SbIn2Te4 (P4/nnc), at a temperature of 300 K | ML-r²SCAN+rVV10 | lattice thermal conductivity along [001] 1.68 W m⁻¹ K⁻¹
CaSeO4 (C2/c), at a temperature of 300 K | ML-r2SCAN meta-GGA | lattice thermal conductivity along [001] 3.48 W m⁻¹ K⁻¹
CuSrSi2Sb3 (P2_1/m), at a temperature of 300 K | ML-r2SCAN meta-GGA | lattice thermal conductivity along [001] 0.79 W m⁻¹ K⁻¹
CaAsSe3 (P1), at a temperature of 300 K | ML-r²SCAN+rVV10 | lattice thermal conductivity along [001] 0.60 W m⁻¹ K⁻¹
GaFe2Zr2Sb (I-42d), at a temperature of 300 K | ML-r2SCAN meta-GGA | lattice thermal conductivity along [001] 10.4 W m⁻¹ K⁻¹
Ba2SiSe4 (Pnma), at 300 K | ML-r²SCAN+rVV10 | lattice thermal conductivity along [001] 0.40 W m⁻¹ K⁻¹
Sn2Sr3O7 (I4/mmm), at a temperature of 300 K | ML-r2SCAN meta-GGA | lattice thermal conductivity along [001] 2.17 W m⁻¹ K⁻¹
Bi2Sr3Ba3Br6O6 (Pnma), at a temperature of 300 K | ML-r2SCAN meta-GGA | lattice thermal conductivity along [001] 0.57 W m⁻¹ K⁻¹
La2AcPO7 (P1), at a temperature of 300 K | ML-r2SCAN meta-GGA | lattice thermal conductivity along [001] 2.02 W m⁻¹ K⁻¹
In8AlSbAs8 (P2_1), at a temperature of 300 K | ML-r²SCAN+rVV10 | lattice thermal conductivity along [001] 11.1 W m⁻¹ K⁻¹
LiNaO (I4/mmm), at a temperature of 300 K | ML-r2SCAN meta-GGA | lattice thermal conductivity along [001] 5.8 W m⁻¹ K⁻¹
Sb3AsS6 (Cmc21), at 300 K | ML-r²SCAN+rVV10 | lattice thermal conductivity along [001] 0.69 W m⁻¹ K⁻¹
Al2ZnSiN4 (I-42m), at a temperature of 300 K | ML-r2SCAN meta-GGA | lattice thermal conductivity along [001] 73 W m⁻¹ K⁻¹
HfMnO3 (R-3), at a temperature of 300 K | ML-r²SCAN+U | lattice thermal conductivity along [001] 5.8 W m⁻¹ K⁻¹
SnScLiF6 (P312), at a temperature of 300 K | ML-r2SCAN meta-GGA | lattice thermal conductivity along [001] 1.02 W m⁻¹ K⁻¹
ZnSr2O3 (Cmc2_1), at a temperature of 300 K | ML-r2SCAN meta-GGA | lattice thermal conductivity along [001] 5.9 W m⁻¹ K⁻¹